Within ML-r²SCAN+rVV10, amorphous (BaO)0.51(SnO2)0.38(GeO2)0.11 (remark: a learned potential made the glass) is found to have a formation energy per atom of -2.35 eV/atom.
Within ML-r²SCAN+U+rVV10, Fr2NpBr6 (space group Fm-3m) is found to have an electron effective mass of 10.3 m_0.